Properties predicted by machine learning for possibly hypothetical materials (not calculations):

| Compound | Space group | Functional | m_e* [m₀] |
|---|---|---|---|
| triclinic Sr4ScSbO8 | P-1 | ML-r²SCAN+U | 0.5 |
| tetragonal cesium rubidium calcium fluoride (CsRb2Ca2F7) | I4/mmm | ML-r2SCAN | 0.5 |
| La4AlCuI6Cl10 | P-42c | ML-r2SCAN | 13 |
| rhombohedral barium magnesium germanide (Ba3MgGe2) | R3 | ML-r2SCAN | 0.5 |
| tetragonal AlGaTeO6 | P42/mnm | ML-r2SCAN | 0.3 |
| monoclinic C4H16Cl4CuN6 | C2/c | ML-r²SCAN+rVV10 | 19 |
| tetragonal cesium calcium neptunium oxide (Cs2CaNp2O7) | I4/mmm | ML-r2SCAN | 5 |
| monoclinic rubidium lead zinc sulfide (Rb2PbZn2S4) | C2/m | ML-r²SCAN+rVV10 | 0.5 |
| Rb2SbAcS4 | P2/m | ML-r²SCAN+rVV10 | 0.4 |
| KBC3F5 | P21/c | ML-r2SCAN | 5 |
| orthorhombic Ca2Ga2GeO7 | Cmm2 | ML-r2SCAN | 0.4 |
| tetragonal Sr2HgH4F2 | I4/mmm | ML-r²SCAN, without spin-orbit coupling, over all directions | 0.5 |